According to ML-r2SCAN and r2SCAN+rVV10, RbLuSe₂ in R3̄m, #166 has a high-frequency dielectric constant ε∞ of 5.02. According to ML-r2SCAN+rVV10 with HSE06 band edges, Pbcm CaNb2O4(010) on R-3m LiRhO2(0001) has a valence band offset Ev(film) − Ev(substrate) of 2.47 eV. At the ML model of a dielectric-dependent hybrid+SOC level, the β-Ga₂O₃/β-Ga₀.₇₅Al₁.₂₅O₃ interface grown on β-Ga₂O₃(2̄01) (remark: this method failed a lab check) shows a conduction band offset Ec(second layer) − Ec(first layer) of 1.03 eV. According to ML-r2SCAN meta-GGA, amorphous B75Al25 oxide (remark: a learned potential made the glass) has a static dielectric constant of 4.26. According to ML-r2SCAN+U and PBEsol+U, Cs3Li5P2O11 in C2221 has a low-frequency dielectric constant of 8.0. According to ML-r2SCAN meta-GGA, the (11-20) surface of MnFe3Al4 in R-3m has a vacuum work function of 4.57 eV. According to ML-r2SCAN+rVV10, Fr₂Na₂U₃S₉ in P4/nmm, #129 has a heat of formation of -1.61 eV/atom. According to ML-HSE06 hybrid DFT, Gd₃NbO₇ in P1̄, #2 (remark: without LO-TO splitting) has a highest-frequency Γ mode without LO–TO splitting of 845 cm^-1. According to ML-r2SCAN+rVV10, SrCe3GeBi9S20 in P-1 has an estimated electronic band gap of 0.51 eV. At the ML-r2SCAN+rVV10 level, a Bi(0001) contact to single-layer GeSe shows a work of separation without relaxation of 0.40 J m-2. According to ML-G0W0 with spin-orbit coupling, CaZn3S4 in P63/mmc has an estimated electronic band gap of 3.33 eV. At the ML-r2SCAN meta-GGA level, erniggliite (Tl₂SnAs₂S₆) shows a shear modulus G of 12.7 GPa. According to ML-r2SCAN meta-GGA, Ba2ThO4 in Pbam has an electron effective mass m* of 0.60 m_0. At the ML-HSE06 hybrid DFT level, a Te₂O₃F₂(011) slab in P1̄, #2 (from the bulk band edges) shows a valence band maximum below the vacuum level of 7.54 eV. At the ML-r2SCAN+rVV10 level, monolayer WSSe (S side down) on Ti2CCl2 shows a work of separation without relaxation of 0.29 J m-2. According to ML-GGA-PBEsol, a CrSi₂N₃(001) slab in Immm, #71 has a surface energy γ of 1.43 J m-2. According to ML-r2SCAN+U, MgNiRhO4 in Imma has a heat of formation of -1.61 eV/atom. At the ML-DFT-LDA level, Hf₃Ti₃Mn₃Cu₁₇ in R3, #146 shows an incompressibility of 169 GPa. At the ML-r2SCAN+U, with PBEsol+U's ε∞ level, SrNiIrO6 in P312 shows a low-frequency dielectric constant of 17.9. At the ML-r2SCAN meta-GGA level, LaIn6Sn6 in Immm shows a bare plasma frequency ωpl of 5.12 eV. At the ML-r2SCAN with HSE06 band edges level, a Pt-for-Zn substitution (Pt_Zn) in zinc(II) carbonate in R3̄c, #167 (at the chemical potential limit most favorable to the defect) (remark: further charges may be stable) shows a ΔHf (EF = E_VBM + Eg/2) of 1.25 eV. According to ML-r2SCAN+U, NaCa₆O₆(O₂) in P2₁/c, #14 has a shear modulus G of 52 GPa. According to ML-r2SCAN meta-GGA, AlSn3GeHO10 in P3m1 has a r2SCAN electronic dielectric constant of 3.66. According to an ML model of a dielectric-dependent hybrid+SOC, the LaGaO₃/AgNbO₃ interface grown on PbTiO₃(001) (remark: this method failed a lab check) has a conduction band offset Ec(second layer) − Ec(first layer) of -2.60 eV.